Estimates, from a fitted model

# ML-estimated band gap [eV]; ML-estimated heat of formation [eV/atom]; ML-estimated static dielectric constant
MgTi2P1.63V0.37O10 2.95 -2.9 11
CaBa2P2 1.68 -1.2 19
Cu0.55Al0.04In0.96Te2Ag0.4 0.97 -0.31 12
ZnCu2S2 2.04 -0.53 13
Mn2V2H2PdO9 1.79 -1.9 10
ZnS0.97F0.03 3.57 -1.1 8
Cd0.95Mn0.05Se (space group F-43m) 1.90 -0.71 10
LiTi2F7 4.06 -3.5 7.4
BC20IF14 2.69 -0.71 3.3
Se0.1Te0.9 0.47 -0.03 41
Tl2RuCl6 1.63 -1.0 11
CsInZnS3 3.26 -1.1 9
K2Au2Ba2Te6 0.92 -1.0 12
Sr1.8Ba0.2InNbO6 3.57 -2.9 26
In4Cu1.9Tl0.1Te7 0.97 -0.35 13
Sr2LuAsO6 4.44 -3.0 16
Y2Ni0.94Co0.06MnO6 1.63 -2.8 16
GdMg2PdH7 1.50 -0.44 17
ordered Zn0.75Cd0.25Te 2.00 -0.56 10
Ag2HfSe3 1.04 -0.78 23
AlZn2CuSe4 2.37 -0.8 9
Ca2CdSeO6 3.90 -2.1 12
Co0.24Mg0.76Ga2O4 3.98 -2.4 10
BaLa2CuO5 (space group I4/mcm) 2.21 -3.0 24
BeCd2Se3 2.52 -0.75 9
Hf0.4Ta0.6Se4Cl6 2.00 -0.9 6.8
ZnSiSb2 1.18 -0.06 14
Rb2Sn2Zn3Se8 1.99 -0.8 9
Ce15B7.75Zn0.25N25 3.42 -1.7 21
Zn0.95Cd0.05Te 2.23 -0.59 10
Pb0.6Ba0.4Se 1.23 -1.2 52
Ca6Mn3Fe2Ge3N12 1.50 -0.80 16